Estimates from a network trained on simulations for known or invented materials (not first-principles results):

When the junction between In0.0625Ga0.9375As0.25P0.75 and AlxGa1−xP (x = 0.375) (substrate: In0.125Al0.875P(001)) is calculated with ML-HSE06 with spin–orbit coupling (remark: this method failed a lab check), the valence band offset Ev(In0.0625Ga0.9375As0.25P0.75) − Ev(Al0.375Ga0.625P) is 0.3 eV.
When 2L-Ni3Br8 is calculated with ML-r²SCAN+rVV10 (remark: this method failed a lab check), the work of separation is 0.25 J/m2.
We ran ML-r2SCAN on Rh3Pt2Co4Fe6Sc4 (Pmmn) and found that its enthalpy of formation is -0.4 eV per atom.
When CsHf2N3 (P-6m2) is calculated with ML-r2SCAN, the predicted band gap is 1.5 eV.
When a-Ga0.61Zn0.39O1.31 is calculated with ML-r²SCAN+rVV10 (remark: a learned potential made the glass), the mass density (ρ) is 5.3 g/cc.
We ran ML-r²SCAN+U on VSn2O5 (C2/c) and found that its bulk elastic modulus is 161 GPa.
When Ga3MgSi5P9O26 (P-6m2) is calculated with ML-HSE06, the predicted band gap is 3.1 eV.
When a film of Pt3Sn(111) on LaScO3(100) is calculated with ML-r²SCAN+rVV10 with HSE06 band edges, the n-SBH is 3.0 eV.
We ran an ML model of a dielectric-dependent hybrid with spin–orbit coupling on the junction between NaTaxNb1−xO3 (x = 0.25) and CaSnO3 (substrate: NdGaO3(001)) (remark: this method failed a lab check) and found that its valence band offset Ev(NaTa0.25Nb0.75O3) − Ev(CaSnO3) is 0.6 eV.
We ran ML-r2SCAN on a neutral missing aluminum atom in AlAgTa (P2_1/m) (in the aluminum-rich limit) and found that its formation enthalpy is 2.1 eV.
We ran ML-r2SCAN on amorphous Hf26Te53Se21 (remark: a learned potential made the glass) and found that its static dielectric constant is 21.
We ran ML-r2SCAN on a Ga3La/ZrO2 gate stack (remark: a learned potential made the glass; this method failed a lab check) and found that its effective metal work function is 3.6 eV.
When the junction between Ge1−xSnx (x = 0.125) and Si1−xGex (x = 0.25) (substrate: GaAs(001)) is calculated with ML-HSE06 with spin–orbit coupling (remark: this method failed a lab check), the valence band offset Ev(Ge0.875Sn0.125) − Ev(Si0.75Ge0.25) is 0.7 eV.
When the PdSn/Si(001) interface is calculated with ML-r²SCAN with HSE06 band edges (remark: this method failed a lab check), the n-SBH is 0.6 eV.
When Cd6Te5S (P-42_1m) is calculated with ML-r²SCAN and r²SCAN+rVV10, the static k value is 11.
When Cd2CaGe3O9 (P-42_1m) is calculated with ML-G0W0 with spin-orbit coupling, the predicted band gap is 4.6 eV.
We ran ML-r2SCAN on cooperite (platinum(II) sulfide) (temperature: 300 K) and found that its κ_lat without phonon-isotope scattering is 80 W/mK.
We ran ML-r²SCAN+rVV10 on Fddd RuGa2(010) on P-3m1 CaMg2Bi2(0001) (remark: this method failed a lab check) and found that its work of separation is 1.5 J/m2.
When the junction between AlAs1−xSbx (x = 0.125) and Al0.5625Ga0.4375As0.9375Sb0.0625 (substrate: InP(001)) is calculated with ML-HSE06 with spin–orbit coupling (remark: this method failed a lab check), the valence band offset Ev(AlAs0.875Sb0.125) − Ev(Al0.5625Ga0.4375As0.9375Sb0.0625) is -0.2 eV.
When Cs3Y2(BO3)3 (Pna21) is calculated with ML-r2SCAN, the mh* is 14 m_0.
We ran ML-r²SCAN+rVV10 on Sc6Se5 (C2/m) and found that its bulk elastic modulus is 80 GPa.
When the Lu5Si3/Si(110) interface, with segregated B is calculated with ML-r²SCAN with HSE06 band edges (remark: this method failed a lab check), the n-SBH is 0.4 eV.
When K2Tm2B2TeO10 (P21/c) is calculated with ML-r2SCAN (remark: 4f levels left out), the predicted band gap is 3.9 eV.
When Al and Sn on each other's sites in Sn2Al2La (P-3m1) (charge: 0) is calculated with ML-r2SCAN, the site-exchange energy for two neighboring atoms is 0.7 eV.